Rough figures, taken from calculations and perturbed at random

| crystal | case | functional | remark | result |
|---|---|---|---|---|
| 3C-SiC | substitutional O on the C site immediately neighbouring the Si vacancy | approximate HSE06 | v_Si(+1) can rearrange into a lower defect; v_Si can rearrange into a lower defect | Fermi-level-dependent binding energy at the valence band's top 2.11 eV |
| baddeleyite-type HfO2 | single Lu atom replacing Hf directly beside the Y_Hf substitutional defect | approximate HSE06 | - | pair binding energy (Lu_Hf(0) + Y_Hf(0) → Lu_Hf–Y_Hf(0)) 0.83 eV |